Estimates for ideal, clean interfaces

Na₂S(111) on BiI₃(0001) by ML-predicted r2SCAN+rVV10 -> work of separation 0.31 J/m²
TaSe₃(001) on GdScO₃(110) by ML-predicted r2SCAN+rVV10 (remark: this method failed a lab check: work of separation) -> work of separation 0.74 J/m²
Pm-3m VTc(100) on Pmmn Cu3Sn(021) by ML-predicted r2SCAN+rVV10 -> work of separation 3.55 J/m²
Zr₃AlN(001) on PbSe(100) by ML-predicted r2SCAN+rVV10 (remark: this method failed a lab check: work of separation) -> work of separation 2 J/m²
LaNi₂(110) on LiPb(112̄0) by ML-predicted r2SCAN+rVV10 -> work of separation 1.62 J/m²
Ta₂C(011̄1) on BaPd(010) by ML-predicted r2SCAN+rVV10 -> work of separation 1.36 J/m²
Mo₃Te₄(011̄2) on ThRh₃(110) by ML-predicted r2SCAN+rVV10 -> work of separation 2.1 J/m²
RuAl(110) on B-ended ScB2(11−21) (aluminium diboride structure) by ML-predicted r2SCAN+rVV10 (remark: this method has passed no lab check, and failed one on pairs that react) -> work of separation 4.19 J/m²
Hf₅Al₃N(101̄0) on AgInS₂(110) by ML-predicted r2SCAN+rVV10 (remark: this method failed a lab check: work of separation) -> work of separation 2.26 J/m²
Tb(0001) on β-W(111) by ML-predicted r2SCAN+rVV10 -> work of separation 4.45 J/m²
RbGeI₃(100) on Ba₃In₂O₆(001) by ML-predicted r2SCAN+rVV10 -> work of separation 0.56 J/m²
ZrB₁₂(110) on Rb₂Te(110) by ML-predicted r2SCAN+rVV10 (remark: this method failed a lab check: work of separation) -> work of separation 0.93 J/m²
LaCu₂(101̄1) on TmIn₃(111) by ML-predicted r2SCAN+rVV10 -> work of separation 2.01 J/m²
Fm-3m Ag(110) on P-421m BaTe3(100) by ML-predicted r2SCAN+rVV10 (remark: this method failed a lab check: work of separation) -> work of separation 1.35 J/m²
Pt₂Si(101) on HfW₂(111) by ML-predicted r2SCAN+rVV10 -> work of separation 4.36 J/m²
V₂AlC(0001) on Ni₃Sn₄(100) by ML-predicted r2SCAN+rVV10 -> work of separation 3.82 J/m²
YNiBi(100) on hexagonal BN(0001) by ML-predicted r2SCAN+rVV10 -> work of separation 0.47 J/m²
CuAlSe₂(101) on tetragonal HfO₂(101) by ML-predicted r2SCAN+rVV10 -> work of separation 0.9 J/m²
Fe(111) on Nb₄O₅(201) by ML-predicted r2SCAN+rVV10 -> work of separation 2.77 J/m²
Pm-3n Nb3Te(110) on Pnma Ca2Si(011) by ML-predicted r2SCAN+rVV10 (remark: this method failed a lab check: work of separation) -> work of separation 2.18 J/m²
K₂SnCl₆(100) on NaF(100) by ML-predicted r2SCAN+rVV10 -> work of separation 0.19 J/m²
Pt₃Sn(111) in contact with Nb₂C(0001) (anti-CdI2 structure) by ML-predicted r2SCAN+rVV10 (remark: this method has passed no lab check, and failed one on pairs that react) -> work of separation 4.78 J/m²
Pm-3m NbO(110) on Pm-3m TbZn(100) by ML-predicted r2SCAN+rVV10 -> work of separation 3.03 J/m²
Ti₂GaN(0001) on Na₂Se(111) by ML-predicted r2SCAN+rVV10 (remark: this method failed a lab check: work of separation) -> work of separation 0.96 J/m²
Sr₃SiO(010) on KBr(100) by ML-predicted r2SCAN+rVV10 -> work of separation 0.36 J/m²
Ag₃Sn(001) on ScGe₂(010) by ML-predicted r2SCAN+rVV10 -> work of separation 1.73 J/m²
Zn(0001) in contact with ZrSiO₄(100) (zircon structure) by ML-predicted r2SCAN+rVV10 (remark: this method failed a lab check: a work of adhesion's change between two substrates) -> work of separation 0.57 J/m²
Y₂Si₂O₇(110) on WS₂(0001) by ML-predicted r2SCAN+rVV10 -> work of separation 0.3 J/m²
Sc₂C(101̄0) on GdVO₄(100) by ML-predicted r2SCAN+rVV10 (remark: this method failed a lab check: work of separation) -> work of separation 2.04 J/m²
TiSi₂(001) (Cmcm) on TaAs₂(201̄) by ML-predicted r2SCAN+rVV10 -> work of separation 2.42 J/m²
NbAs(101) on PbTe(110) by ML-predicted r2SCAN+rVV10 (remark: this method failed a lab check: work of separation) -> work of separation 1.09 J/m²
Pd(100) on ThN(100) by ML-predicted r2SCAN+rVV10 -> work of separation 3.77 J/m²